Estimates for ideal, clean interfaces

ML-r2SCAN+rVV10 gives Nb₂B₃(010) (Cmcm) grown on bismuth(01-12) (R-3m) an interfacial work of separation of 2.6 J m-2.